Values estimated by a neural network for real and hypothetical materials (not calculations)

Within an ML model of a learned potential, amorphous 66.7SiO2-24.7Al2O3-8.7Sc2O3 (mol%) is found to have a specific mass of 2.57 g cm⁻³.
amorphous Si21Ge20S59 was studied in an ML model of a learned potential, where its specific mass equals 2.25 g cm⁻³.
amorphous As83La17 oxide was studied in an ML model of a learned potential, where its specific mass equals 4.06 g cm⁻³.
amorphous 58.2SiO2-23.4Al2O3-18.4Sc2O3 (mol%) was studied in an ML model of a learned potential, where its specific mass equals 2.78 g cm⁻³.
Within an ML model of a learned potential, amorphous 68SiO2-32SrO (mol%) is found to have a specific mass of 3.03 g cm⁻³.
amorphous 63.9SiO2-20.5La2O3-15.7TiO2 (mol%) was studied in an ML model of a learned potential, where its specific mass equals 3.96 g cm⁻³.
Within an ML model of a learned potential, amorphous As32Te45S23 is found to have a specific mass of 4.73 g cm⁻³.
Within an ML model of a learned potential, amorphous Al77Si23 oxynitride with 34% N is found to have a specific mass of 2.92 g cm⁻³.
Within an ML model of a learned potential, amorphous Ge0.97Ti0.03O1.825N0.117 is found to have a specific mass of 3.28 g cm⁻³.
Within an ML model of a learned potential, amorphous 29.9Al2O3-57.1SrO-13SiO2 (mol%) is found to have a specific mass of 3.59 g cm⁻³.
amorphous 59.2SiO2-19.7Al2O3-16.2Ta2O5-4.9Y2O3 (mol%) was studied in an ML model of a learned potential, where its specific mass equals 3.80 g cm⁻³.
amorphous Ge20Te43Se37 was studied in an ML model of a learned potential, where its specific mass equals 4.76 g cm⁻³.